- BaZnGe2Se4S10 [P-1]: ML-r2SCAN m_h* 3.03 m_0
- YBiO2Cl2 [P4mm]: ML-r2SCAN m_h* 1.67 m_0
- Mg3Ga2P4 [C2/c]: ML-r2SCAN+rVV10 m_h* 0.41 m_0
- C17H9ClN2O2 [P-1]: ML-r2SCAN+rVV10 m_h* 6.9 m_0
- GaSCl [P-3m1]: ML-r2SCAN+rVV10 m_h* 2.06 m_0
- CaMn3O6 [R3]: ML-r2SCAN+U m_h* 5.6 m_0
- Mg4TeO7 [F-43m]: ML-r2SCAN m_h* 3.9 m_0
- C2H6NSe [P21/c]: ML-r2SCAN+rVV10 m_h* 3.3 m_0
- Fr2LiRuF6 [Fm-3m]: ML-r2SCAN m_h* 23.9 m_0
- Ga2CrBr8 [Pca21]: ML-r2SCAN+U+rVV10 m_h* 19.7 m_0
- La5O7I [P2/m]: ML-r2SCAN+rVV10 m_h* 3.03 m_0
- Lu2Ru2O7 [Fd-3m]: ML-r2SCAN m_h* 2.16 m_0
- Cs3KNp2S6 [C2/m]: ML-r2SCAN+rVV10 m_h* 10.9 m_0
- Rb6ScUCl12 [P1]: ML-r2SCAN+U m_h* 48 m_0
- ClU(PO4)2 [R3]: ML-r2SCAN+U m_h* 11.8 m_0
- Y2Cu(SO4)2(TeO3)2 [P-1]: ML-r2SCAN+U m_h* 17.3 m_0
- Cs3SnPo3 [C2/m]: ML-r2SCAN+rVV10 m_h* 0.85 m_0
- Y6Mn2AlInS14 [R-3]: ML-r2SCAN+rVV10 m_h* 4.4 m_0
- Gd3O2F5 [Pnma]: ML-r2SCAN m_h* 5.2 m_0
- CsYP2S7 [P21/c]: ML-r2SCAN m_h* 4.0 m_0
- Cs9K2NaAgI11 [Pca21]: ML-r2SCAN+rVV10 m_h* 7.3 m_0
- Cs2SeS4 [C2/m]: ML-r2SCAN+rVV10 m_h* 1.45 m_0
- Al7W8MoO32 [Cm]: ML-r2SCAN+U m_h* 6.6 m_0
- HgBe4S5 [I-4]: ML-r2SCAN+rVV10 m_h* 0.90 m_0
- NaLi2AgS2 [Ibam]: ML-r2SCAN m_h* 0.96 m_0
- C15H15Mn2AsO4 [P-1]: ML-r2SCAN+rVV10 m_h* 32.3 m_0
- TaIn3CuAg2Rh3S13 [P-1]: ML-r2SCAN m_h* 1.74 m_0
- CaHfN2 [P63mc]: ML-r2SCAN m_h* 0.65 m_0
- MgP4O12 [P21]: ML-r2SCAN+U m_h* 14.6 m_0
- CsLiThO3 [Cmcm]: ML-r2SCAN m_h* 3.3 m_0
- CsBaBi [P4/nmm]: ML-r2SCAN+rVV10 m_h* 1.32 m_0
- Ba7Ca4C2O15 [P-1]: ML-r2SCAN m_h* 5.8 m_0